Estimated by a model fitted to DFT

{"formula": "monoclinic ZrO2", "sg": "P21/c", "case": "N at a site normally held by O as a nearest neighbour of the Zr vacancy", "xc": "surrogate HSE06", "remark": "shallow levels aren't counted", "energy of the 0/-2 transition above the valence band top [eV]": 2.83}
{"formula": "4H-SiC", "sg": "P63mc", "case": "Ba_C-S_C pair", "xc": "ML-estimated HSE06", "remark": "shallow levels aren't counted", "transition level above valence band (+1/0) [eV]": 1.72}
{"formula": "HfO2", "sg": "Pca21", "case": "Co_i-O_i complex", "xc": "ML-estimated HSE06", "remark": "shallow levels aren't counted", "-1/-2 level, VBM-referenced [eV]": 4.65}
{"formula": "alpha-quartz SiO2", "sg": "P3221", "case": "Y_Si substitutional defect next to substitutional B on the Si site", "xc": "surrogate HSE06", "remark": "shallow levels aren't counted", "E(+1/0) − E_VBM [eV]": 1.06}
{"formula": "wurtzite AlN", "sg": "P63mc", "case": "one Na atom in place of a host Al atom next to Mg on the Al sublattice", "xc": "surrogate HSE06", "remark": "shallow levels aren't counted", "-1/-2 thermodynamic level (from VBM) [eV]": 1.69}
{"formula": "Hf0.5Zr0.5O2 in hafnia's polar orthorhombic form, with Hf and Zr in alternate (001) planes", "case": "As_Zr-W_Hf complex", "xc": "estimated HSE06", "remark": "shallow levels aren't counted", "-5/-6 level, VBM-referenced [eV]": 5.37}
{"formula": "zinc-blende AlAs", "case": "N_As substitutional defect as a nearest neighbour of the Cl interstitial", "xc": "surrogate HSE06", "remark": "shallow levels aren't counted", "ε(+1/-1) − E_V [eV]": 1.31}
{"formula": "InGaZnO4", "sg": "P2/m", "case": "nearest-neighbor pair of Ta replacing a Ga atom and Mn on the Ga site, an ordered alloy", "xc": "estimated HSE06", "remark": "shallow levels aren't counted", "thermodynamic +3/+2 level above the valence band [eV]": 0.47}